Estimated by a model fitted to DFT

[ML-predicted HSE06] silicon, nearest-neighbor pair of a Na_i interstitial and a chlorine interstitial (remark: shallow levels aren't counted): +1/0 ionization level above the VBM = 0.86 eV
[estimated HSE06] ferroelectric orthorhombic HfO2, As-on-Hf substitution and the Be_Hf substitutional defect side by side (remark: shallow levels aren't counted): transition level above valence band (-1/-3) = 3.67 eV
[ML-predicted HSE06] β-Ga2O3 [C2/m], S atom occupying an O site next to Sb on the Ga site (remark: shallow levels aren't counted): transition level above valence band (+2/0) = 3.28 eV
[ML-estimated HSE06] zinc-blende GaP, nearest-neighbour configuration of one Zn atom in place of a host Ga atom and a single Ca atom replacing Ga (remark: shallow levels aren't counted): E(-1/-2) − E_VBM = 0.36 eV